Neural-network predictions for real and hypothetical materials:

At the ML-r2SCAN+U level, HfMoO4 (space group #141) shows a formation energy of -2.92 eV/atom.
According to ML-r2SCAN+rVV10, La3MoAs5 (space group #62) (remark: without LO-TO splitting) has a highest zone-center phonon frequency of 271 cm-1.
At the ML-r2SCAN with HSE06 band edges level, Pt3Pb on ZnO(10-10) (remark: this method failed a lab check) shows an electron barrier of 0.30 eV.
According to ML-r2SCAN+rVV10, Te3As15Se6S4O2 (space group I4mm) has a plasma frequency of 2.25 eV.
According to ML-r²SCAN, Hf4Ti4C5(201) (space group #115) has a surface energy of 2.20 J/m2.
At the ML-r²SCAN level, the (111) surface of RbIrAs (space group P4/nmm) shows a surface energy of 0.30 J/m2.
According to ML-r²SCAN, LiWO2(NbO4) (space group #33) has an electronic permittivity by r2SCAN of 4.91.
According to ML-SCAN, YBi2TaO7 (space group Imma) has a formation energy of -2.45 eV/atom.